Surrogate-model predictions

{"compound": "GaN", "system": "As-on-N substitution complexed with a Hf-on-Ga substitution (As_N–Hf_Ga)", "method": "ML-predicted hybrid DFT (HSE06)", "remark": "shallow levels aren't counted", "transition level ε(+/2+) measured from the VBM [eV]": 0.04}
{"compound": "sapphire (Al2O3)", "system": "C-on-O substitution complexed with a Li-on-Al substitution (C_O–Li_Al)", "method": "estimated hybrid DFT (HSE06)", "Eb (positive = bound) for EF = Ev + Eg/2 [eV]": -0.1}
{"compound": "4H-CSi", "space_group": "P63mc", "system": "K-on-C substitution complexed with a Si monovacancy (K_C–V_Si)", "method": "ML-predicted hybrid DFT (HSE06)", "Eb (positive = bound) for (K_C-V_Si)^{3+} formed from K_C^{3+} + V_Si^{0} [eV]": 5.51}
{"compound": "c-BN", "system": "Hf-on-B substitution complexed with a Mg-on-B substitution (Hf_B–Mg_B)", "method": "ML-hybrid DFT (HSE06)", "Eb (positive = bound) for (Hf_B-Mg_B)^{-} formed from Hf_B^{0} + Mg_B^{-} [eV]": 0.45}